Estimates, from a fitted model

Columns: ML-estimated formation enthalpy [eV per atom]; ML-estimated melting temperature [K]; ML-estimated mean atomic volume [Å³]
Cs3Na(WO4)2 -2.3 1118 20.5
Ca2H3I -0.9 1175 17.48
NiNa2 0.12 609 25.9
KC3 0.11 1054 18.74
Mo0.98Pt1.02 -0.30 2261 15.01
Ba8Zr3Ti6P4O20 -3.1 2065 15.58
K2Ge2O5 (potassium digermanate) -2.1 1194 16.29
AuS (gold monosulfide) -0.04 858 21.0
Sr2Mg2Si5Ni2O16 -3.0 1775 11.88
RbScH2CO5 (Imma) -2.2 1046 12.29
F6HfNa2 -3.7 1042 13.29
Sr6C5 (C2/m) -0.16 1388 24.9
Ag3B4F15 -2.6 488 12.14
CoH4(BrO)2 -0.9 529 13.70
AlF5 -2.6 380 12.37
Sn2Au3 -0.12 723 20.5